Estimated by a model fitted to DFT

Formula, Method, Remark, Result
film of tetragonal GeO2(100) on rhombohedral FeBO3(10-14), surrogate r2SCAN+rVV10, -, ideal work of separation (W_sep) 0.67 J/m^2
Pm-3m HoTl(110) on Fm-3m BaO(100), surrogate r2SCAN+rVV10, this method failed a lab check: work of separation, ideal work of separation (W_sep) 1.01 J/m^2
film of trigonal NiTe2(0001) on cubic FeNi3(111), surrogate r2SCAN+rVV10, -, ideal work of separation (W_sep) 2.13 J/m^2
film of body-centered cubic W(110) on monoclinic Ni5Ge3(100), surrogate r2SCAN+rVV10, -, ideal work of separation (W_sep) 4.56 J/m^2
film of tetragonal V3B2(100) on zircon-type TaBO4(110), surrogate r2SCAN+rVV10, this method failed a lab check: work of separation, ideal work of separation (W_sep) 2.03 J/m^2
film of body-centered cubic Mo(110) on cubic CoGa(111), surrogate r2SCAN+rVV10, -, ideal work of separation (W_sep) 4.78 J/m^2
film of hexagonal Zr(10-11) on rhombohedral NaScO2(10-14), surrogate r2SCAN+rVV10, this method failed a lab check: work of separation, ideal work of separation (W_sep) 1.23 J/m^2
film of tetragonal Pt3Ge(101) on hexagonal ZnO(0001)B, surrogate r2SCAN+rVV10, this method failed a lab check: work of separation, ideal work of separation (W_sep) 1.85 J/m^2
film of hexagonal close-packed Os(10-10) on tetragonal Cu2HgSiTe4(110), surrogate r2SCAN+rVV10, this method failed a lab check: work of separation, ideal work of separation (W_sep) 2.2 J/m^2
film of TaN(10-10) (P-62m) on tetragonal Zr2Si(211), surrogate r2SCAN+rVV10, -, ideal work of separation (W_sep) 4.29 J/m^2
film of orthorhombic Ru2Si(001) on orthorhombic Ag3Sn(100), surrogate r2SCAN+rVV10, -, ideal work of separation (W_sep) 2.4 J/m^2
Fm-3m Na2O(110) on P42/mnm ZnF2(100), surrogate r2SCAN+rVV10, -, ideal work of separation (W_sep) 0.99 J/m^2
film of tetragonal Zr5Te4(100) on B3 BeTe(110), surrogate r2SCAN+rVV10, this method failed a lab check: work of separation, ideal work of separation (W_sep) 0.74 J/m^2
P6/mmm ScB2(11-20) on F-43m GaP(100), surrogate r2SCAN+rVV10, this method failed a lab check: work of separation, ideal work of separation (W_sep) 2.59 J/m^2
interface between Al(111) and C40-type NbSi2(11−21), surrogate r2SCAN+rVV10, "this method has passed no lab check, and failed one on pairs that react", separation work 2.69 J/m^2
film of orthorhombic ZrGe2(001) on cubic Cs2TeBr6(100), surrogate r2SCAN+rVV10, this method failed a lab check: work of separation, ideal work of separation (W_sep) 0.37 J/m^2
film of cubic LaSe(100) on cubic Fe3O4(100), surrogate r2SCAN+rVV10, -, ideal work of separation (W_sep) 2.01 J/m^2
interface between Ag(001) and MnP-type NiGe(111), surrogate r2SCAN+rVV10, "this method has passed no lab check, and failed one on pairs that react", separation work 1.95 J/m^2
film of orthorhombic IrGe(011) on orthorhombic K2PtS2(001), surrogate r2SCAN+rVV10, this method failed a lab check: work of separation, ideal work of separation (W_sep) 0.54 J/m^2
film of orthorhombic Cu3Ge(100) on orthorhombic PdSi(011), surrogate r2SCAN+rVV10, -, ideal work of separation (W_sep) 2.18 J/m^2
interface between CuAu(101) and scheelite-type BaWO4(001), surrogate r2SCAN+rVV10, this method failed a lab check: a work of adhesion's change between two substrates, separation work 0.61 J/m^2
Cmcm BaPd(010) on Pm-3m Sc3InN(110), surrogate r2SCAN+rVV10, -, ideal work of separation (W_sep) 1.21 J/m^2
film of hexagonal Cr2AlC(0001) on orthorhombic SrSn(010), surrogate r2SCAN+rVV10, -, ideal work of separation (W_sep) 1.82 J/m^2
film of tetragonal Hf3Si2(100) on B1 NdSb(100), surrogate r2SCAN+rVV10, -, ideal work of separation (W_sep) 1.89 J/m^2
Fm-3m Ca(110) on P6/mmm ZrB2(10-11), surrogate r2SCAN+rVV10, -, ideal work of separation (W_sep) 1.96 J/m^2
film of cubic SrCl2(111) on cubic CeO2(111), surrogate r2SCAN+rVV10, -, ideal work of separation (W_sep) 0.38 J/m^2
film of fluorite-type PtIn2(111) on tetragonal BaS3(101), surrogate r2SCAN+rVV10, this method failed a lab check: work of separation, ideal work of separation (W_sep) 0.76 J/m^2
Fm-3m Rb2Se(110) on F-43m CdTe(110), surrogate r2SCAN+rVV10, -, ideal work of separation (W_sep) 0.5 J/m^2
Pm-3m LaB6(111) on P63/mmc Ti(10-11), surrogate r2SCAN+rVV10, -, ideal work of separation (W_sep) 3.66 J/m^2
film of hexagonal Na3Sb(0001) on cubic ThO2(111), surrogate r2SCAN+rVV10, -, ideal work of separation (W_sep) 0.35 J/m^2
P63/m Ti3Se4(10-10) on R-3 Mo3Te4(10-11), surrogate r2SCAN+rVV10, -, ideal work of separation (W_sep) 1.1 J/m^2
film of B2 PrHg(110) on orthorhombic IrGe(001), surrogate r2SCAN+rVV10, -, ideal work of separation (W_sep) 2.63 J/m^2